# Values estimated by a neural network for known or invented materials (not first-principles results)

KEuSe<sub>2</sub> (R-3m) by ML-HSE06 => estimated energy band gap 0.33 eV
MgSb<sub>2</sub>O<sub>6</sub> (magnesium antimonate) (Pm-3) by ML-HSE06 => estimated energy band gap 3.08 eV
AuTlTeS (Cc) by ML-HSE06 => estimated energy band gap 1.15 eV
LiScTlMoAs<sub>3</sub>S<sub>7</sub> (P-1) by ML-HSE06 => estimated energy band gap 1.46 eV
Th<sub>3</sub>Se<sub>2</sub>S<sub>4</sub> (Pnma) by ML-HSE06 => estimated energy band gap 1.83 eV
NiTeO4 (C2/c) by an ML model of an optimally tuned hybrid with spin-orbit coupling => estimated energy band gap 3.86 eV
BaCaBeP<sub>2</sub> (Cmc2<sub>1</sub>) by ML-GW (G0W0@r2SCAN) => estimated energy band gap 1.34 eV
lithium tantalum protactinium oxide Li2TaPaO6 (R3, rhombohedral) by ML-G0W0 with spin-orbit coupling => estimated energy band gap 5.72 eV
SrGe<sub>3</sub>Mo<sub>3</sub>W<sub>2</sub>SO<sub>21</sub> (P2) by ML-GW (G0W0@HSE06) => estimated energy band gap 3.90 eV
ZnScNb2N5 (C2/m) by ML-HSE06 => estimated energy band gap 1.62 eV
Mg6Zn3Bi4Te15 (I-4) by ML-DD-r2SCANH with spin-orbit coupling => estimated energy band gap 1.33 eV
As<sub>2</sub>MgCr(CN)<sub>6</sub> (Fm-3m) by ML-HSE06 => estimated energy band gap 3.63 eV
Bi2SO5 (Pc) by ML-G0W0 with spin-orbit coupling => estimated energy band gap 3.60 eV
Zn<sub>2</sub>InPN<sub>4</sub> (Pc) by ML-HSE06 => estimated energy band gap 3.01 eV
Zn2SnGe4S6O30 (R3c) by ML-HSE06 => estimated energy band gap 4.48 eV
(CH<sub>3</sub>NH<sub>3</sub>)<sub>2</sub>ZnBr<sub>4</sub> (Cmce) by ML-HSE06+D3 => estimated energy band gap 4.61 eV
Rb<sub>3</sub>Hf<sub>2</sub>P<sub>5</sub>S<sub>18</sub> (P2) by ML-HSE06 => estimated energy band gap 3.10 eV
LiZnAlTe3 (Cm) by ML-HSE06 => estimated energy band gap 2.51 eV
TiH<sub>14</sub>CoN<sub>11</sub>O<sub>7</sub> (I4<sub>1</sub>md) by ML-HSE06 => estimated energy band gap 3.59 eV
Ni<sub>2</sub>RuRhS<sub>6</sub> (P2<sub>1</sub>/c) by ML-HSE06 => estimated energy band gap 0.00 eV
La<sub>6</sub>Al<sub>3</sub>CrRhO<sub>7</sub> (P4<sub>2</sub>nm) by ML-HSE06 => estimated energy band gap 0.00 eV
Ca2InRuO6 (Fm-3m) by ML-HSE06 => estimated energy band gap 2.32 eV
BaAgAs (P-62m) by ML-HSE06 => estimated energy band gap 0.23 eV
SbAs<sub>3</sub>Se<sub>6</sub> (P-1) by ML-HSE06 => estimated energy band gap 1.73 eV
ordered Sc<sub>0.2</sub>In<sub>0.8</sub>N (R3m) by ML-G0W0 with spin-orbit coupling => estimated energy band gap 0.99 eV
BiTiSbO<sub>6</sub> (C2/c) by ML-HSE06 => estimated energy band gap 3.07 eV
CrAsWO<sub>6</sub> (P-31c) by ML-HSE06 => estimated energy band gap 2.27 eV
Ba<sub>2</sub>RhP (Amm2) by ML-HSE06 => estimated energy band gap 0.00 eV
C<sub>13</sub>Li<sub>11</sub>BF<sub>2</sub>Br<sub>2</sub>O (P-1) by ML-HSE06 => estimated energy band gap 2.21 eV
BaVSe<sub>3</sub> (R3m) by ML-HSE06 => estimated energy band gap 0.00 eV
CsK<sub>2</sub>Mn<sub>3</sub>(P<sub>2</sub>S<sub>7</sub>)<sub>2</sub>Cl (P2/c) by ML-HSE06 => estimated energy band gap 3.02 eV
C<sub>13</sub>H<sub>10</sub>CuN<sub>2</sub>O<sub>6</sub> (P-1) by ML-HSE06 => estimated energy band gap 3.63 eV